| crystal | space group | theory | mean atomic volume [Å³/atom] |
|---|---|---|---|
| Pr2SiP | Cmcm | ML-DFT-HSE06 | 25.8 |
| SnFe2LaN | Cmcm | ML-DFT-r2SCAN | 17.3 |